Calculated results with some random noise added

According to approximate hybrid DFT (HSE06), Al on Si's site next to a vacancy of Si in 3C-SiC in F-43m (remark: Al_Si–v_Si(+1) can rearrange into a lower defect; Al_Si–v_Si(0) can rearrange into a lower defect; Al_Si–v_Si can rearrange into a lower defect) has a transition level above valence band (+1/0) of -0.12 eV.